Predictions of a model fitted to DFT for real and hypothetical materials (not calculations).

ZrSc14Sn7I15Br (space group C2/m) was studied in ML-hybrid DFT (HSE06), where its estimated band gap E_g equals 0.0 eV.